Learned estimates of DFT results for known or invented materials (not simulated directly).

[an ML model of a learned potential] amorphous La64Si36 oxynitride with 26% N: mass density = 5.3 g/cm^3
[an ML model of a learned potential] amorphous (Al2O3)0.42(Y2O3)0.29(La2O3)0.29: mass density = 4.7 g/cm^3
[an ML model of a learned potential] amorphous (Al2O3)0.55(Ta2O5)0.41(Y2O3)0.04: mass density = 5.3 g/cm^3
[an ML model of a learned potential] amorphous Si0.84Ta0.16O1.513N0.378: mass density = 3.3 g/cm^3
[an ML model of a learned potential] amorphous Mg59Al38As3 oxide: mass density = 2.9 g/cm^3
[an ML model of a learned potential] amorphous Si0.83Y0.12Sc0.05O1.514N0.267: mass density = 2.8 g/cm^3
[an ML model of a learned potential] amorphous Si0.55Y0.23Sr0.22O1.211N0.303: mass density = 3.7 g/cm^3
[an ML model of a learned potential] amorphous (SiO2)0.639(Ta2O5)0.211(La2O3)0.15: mass density = 4.9 g/cm^3